ML estimates for real and hypothetical materials.

We ran ML-r2SCAN+rVV10 on Cl6NpRbTl2 (space group R3) and found that its mh* is 38 m_e.
We ran ML-r2SCAN+rVV10 on CuScSe2 (space group I-42d) and found that its mh* is 2.10 m_e.
When Cl5Rb4Tl (space group Immm) is calculated with ML-r2SCAN+rVV10, the mh* is 1.48 m_e.
We ran ML-r2SCAN+rVV10 on K2NaSe6Tb3 (space group P6_3mc) and found that its mh* is 0.83 m_e.
When Fe16Si10NiO40 (space group P3) is calculated with ML-r2SCAN+U, the mh* is 32 m_e.
We ran ML-r2SCAN+U on MgGaF5 (space group C2/c) and found that its mh* is 8.3 m_e.
We ran ML-r2SCAN on Al3N8TaW3 (space group P6_3/mmc) and found that its mh* is 0.48 m_e.
When CFe2O10Tl (space group I-4) is calculated with ML-r2SCAN+U+rVV10, the mh* is 14.1 m_e.
We ran ML-r2SCAN on Rb2Sn2Te3 (space group I2_13) and found that its mh* is 0.53 m_e.
We ran ML-r2SCAN+rVV10 on CoF3Sn3 (space group Pm-3m) and found that its mh* is 0.79 m_e.
When C18H16N2O4 (space group P-1) is calculated with ML-r2SCAN+rVV10, the mh* is 7.4 m_e.
We ran ML-r2SCAN+rVV10 on Al2Ge2O7 (space group P21) and found that its mh* is 6.2 m_e.
When Mg2CdCl6 (space group C2/m) is calculated with ML-r2SCAN+rVV10, the mh* is 2.16 m_e.
When BaNb2O4 (space group Pbcm) is calculated with ML-r2SCAN, the mh* is 0.55 m_e.
We ran ML-r2SCAN on CsRb3Zn4Ag8F20 (space group R-3m) and found that its mh* is 7.7 m_e.
When CdMnS6W (space group P312) is calculated with ML-r2SCAN+U, the mh* is 1.09 m_e.
We ran ML-r2SCAN+U+rVV10 on CuF7NaV (space group P-4) and found that its mh* is 15.6 m_e.
When Ag12Au4Te7Se (space group P-1) is calculated with ML-r2SCAN, the mh* is 0.49 m_e.
We ran ML-r2SCAN+rVV10 on As6Ba4InKMn3 (space group P1) and found that its mh* is 2.17 m_e.
When MnC4H6S4 (space group C2/m) is calculated with ML-r2SCAN+rVV10, the mh* is 5.0 m_e.
When GeIn2NiO6 (space group P-3c1) is calculated with ML-r2SCAN+U, the mh* is 5.3 m_e.
We ran ML-r2SCAN on Na7AgSi4O12 (space group P1) and found that its mh* is 13.4 m_e.
When K4CoRu4(CO3)8·8H2O (space group P-1) is calculated with ML-r2SCAN+U+rVV10, the mh* is 17.7 m_e.
When C13H10KN2O6 (space group P-1) is calculated with ML-r2SCAN+rVV10, the mh* is 13.6 m_e.
When La2MgN4Si (space group P2_1/m) is calculated with ML-r2SCAN+rVV10, the mh* is 1.15 m_e.
We ran ML-r2SCAN+rVV10 on AsBr15Cl2H36S3 (space group C2/m) and found that its mh* is 5.0 m_e.
We ran ML-r2SCAN on La2S5Th (space group Pnma) and found that its mh* is 0.98 m_e.
When HfNa2S2Te2Zn (space group P-1) is calculated with ML-r2SCAN, averaged at 300 K, over all directions, the average hole effective mass is 0.49 m_e.
When AlHSe2 (space group Pc) is calculated with ML-r2SCAN+rVV10, the mh* is 1.13 m_e.
When Cs2FH2O6P2Sc (space group P-3m1) is calculated with ML-r2SCAN, the mh* is 4.5 m_e.
When Ag2Bi2K3S7Si (space group P-1) is calculated with ML-r2SCAN+rVV10, the mh* is 1.81 m_e.
When HfKO4 (space group I4_1/a) is calculated with ML-r2SCAN, the mh* is 9.3 m_e.